| Crystal | Space group | System | Functional | Ionization potential (IP) [eV] |
|---|---|---|---|---|
| Zn3CoSi3Se10(110) surface | I-43m | - | ML-r²SCAN+rVV10 | 5.9 |
| CaZnOSe | P63mc | (10-10) surface | ML-r²SCAN+U | 5.4 |
| Sc2O2(CO3) | C2/c | (11-2) surface | ML-r2SCAN | 7.1 |
| diarsenic tritelluride(01-12) surface | R3c | - | ML-r2SCAN | 5.0 |
| PbS2 | Pa-3 | (210) surface | ML-r²SCAN+rVV10 | 4.6 |
| Y3BiO6(110) surface | Cmc2_1 | - | ML-r2SCAN | 4.9 |
| LaYGa2O6(100) surface | I-4 | - | ML-r2SCAN | 6.2 |
| Li3GdAs2(11-22) surface | P-3m1 | - | ML-r²SCAN+rVV10 | 3.6 |
| In2TeS(001) surface | P2/m | - | ML-r²SCAN+rVV10 | 5.5 |
| gadolinium orthogallate(11-20) surface | P6_3cm | - | ML-r2SCAN | 6.0 |
| CsIF4(100) surface | I4/mcm | - | ML-r²SCAN+rVV10 | 6.6 |
| CaH2P2Se7 | C2/c | (112) surface | ML-r²SCAN+rVV10 | 5.8 |
| BeSnB2N4(102) surface | I-42m | - | ML-r2SCAN | 5.3 |
| NaInSe2(100) surface | I4_1/amd | - | ML-r2SCAN | 5.5 |
| HgZn2Te2S(310) surface | Cmc2_1 | - | ML-r²SCAN+rVV10 | 5.6 |
| Ba6Li3Al3Te8Se4(102) surface | I-42m | - | ML-r2SCAN | 4.8 |
| Mg3Zn15Ge2F40(001) surface | P1 | - | ML-r2SCAN | 6.9 |
| SrCd2P2(0001) surface | P-3m1 | - | ML-r2SCAN | 4.3 |
| TlSr2O2(BO3) | P2/m | (111) surface | ML-r2SCAN | 5.0 |
| NaAlTe2(10-11) surface | P3_121 | - | ML-r²SCAN+rVV10 | 5.2 |
| Tl6W2TeO18(10-10) surface | P3 | - | ML-r2SCAN | 7.2 |
| Rb5Zn3Hg2As5(12-32) surface | R3 | - | ML-r2SCAN | 3.1 |
| ZnInAsS4(100) surface | I-4 | - | ML-r²SCAN+rVV10 | 6.2 |
| RhOCl(11-20) surface | P6_3mc | - | ML-r2SCAN | 6.0 |
| orthorhombic gadolinium orthochromite(121) surface | - | - | ML-r²SCAN+U | 5.4 |
| NaAlF4 | I41/a | (001) surface | ML-r2SCAN | 9.2 |
| SnSb14WO26 | I-4 | (103) surface | ML-r2SCAN | 5.4 |
| CaZnSnN2(001) surface | P2_1/m | - | ML-r2SCAN | 4.4 |
| LiGeNbO5(110) surface | P2_1/c | - | ML-r²SCAN+rVV10 | 7.4 |
| Sb4BrCl3F32(30-1) surface | C2/c | - | ML-r2SCAN | 9.6 |
| CaCd3Se4 | I-42m | (102) surface | ML-r2SCAN | 6.0 |
| Al24SnGe5O48(101) surface | P2/m | - | ML-r2SCAN | 7.9 |